ML estimates for possibly hypothetical materials:

With ML-r²SCAN, we obtain for AlIn2 (space group Cmcm) an ε2^inter(2 eV) of 16.
Calculations on tetragonal GeNiRh₄Ga₂ (space group P4/mmm, no. 123) with ML-r²SCAN yield an ε2^inter(2 eV) of 24.
With ML-r²SCAN+rVV10, we obtain for monoclinic GeAs₂P (space group Pm, no. 6) an ε2^inter(2 eV) of 16.
With ML-r²SCAN, we obtain for orthorhombic Co₂ScO (space group Cmcm, no. 63) an ε2^inter(2 eV) of 21.
With ML-r²SCAN, we obtain for tetragonal AlPtCu₂C (space group P4/mmm, no. 123) an ε2^inter(2 eV) of 14.
With ML-r²SCAN, we obtain for monoclinic Sc₁₃Ti (space group C2/m, no. 12) an ε2^inter(2 eV) of 15.
Calculations on tetragonal AgHf₂GaN (space group P4/mmm, no. 123) with ML-r²SCAN yield an ε2^inter(2 eV) of 19.
Calculations on hexagonal W₄Si₃ (space group P6/mmm, no. 191) with ML-r²SCAN yield an ε2^inter(2 eV) of 21.
With ML-r²SCAN, we obtain for tetragonal YCaBa₂O₆ (space group I4mm, no. 107) an ε2^inter(2 eV) of 0.49.
With ML-r²SCAN, we obtain for hexagonal Ta₄SbAlB₂ (space group P6̄m2, no. 187) an ε2^inter(2 eV) of 17.
Calculations on SnAsTe (space group P-3m1) with ML-r²SCAN+rVV10 yield an ε2^inter(2 eV) of 30.
With ML-r²SCAN, we obtain for trigonal Ga₄La₄SiGe₂Sb (space group P3m1, no. 156) an ε2^inter(2 eV) of 19.
Calculations on monoclinic SnZnSb (space group Cm, no. 8) with ML-r²SCAN+rVV10 yield an ε2^inter(2 eV) of 24.
With ML-r²SCAN, we obtain for Ba2PdAu3P4 (space group P-4m2) an ε2^inter(2 eV) of 9.
With ML-r²SCAN, we obtain for monoclinic ScBe₃B₂Rh₆ (space group C2/m, no. 12) an ε2^inter(2 eV) of 19.
Calculations on tetragonal Pb₂GaCu (space group P4/mmm, no. 123) with ML-r²SCAN yield an ε2^inter(2 eV) of 25.